La₄Ir₄O₁₁ [No. 6] was studied in ML-hybrid DFT (HSE06), where its predicted band gap equals 0.00 eV.